Estimates for ideal, clean interfaces

film of Na2O(111) on HfSiO4(100) / estimated r²SCAN+rVV10 / work of separation 0.5 J/m²
film of AgScO2(01-12) on Ca2SnO4(101) / estimated r²SCAN+rVV10 / work of separation 1.1 J/m²